Output of a DFT surrogate for known or invented materials:

a-Si0.34Ti0.27Sc0.24Al0.15O1.805; ML-DFT (r2SCAN) (remark: a learned potential made the glass); estimated band gap (tail states included): 3.25 eV
La7SnTa7MoO32 (P1); ML-DFT (r2SCAN); estimated Eg: 1.53 eV